A fitted model's guesses for materials that may not exist (not calculations):

Compound; Symmetry; Theory; Result
Ca3Sc9Pd2Se13(110) surface; Cc, #9; ML-DFT-r2SCAN; workfunction 3.60 eV
Tl(0001)–ML BiOBr interface; -; ML-r2SCAN+rVV10; unrelaxed W_sep 0.34 J/m^2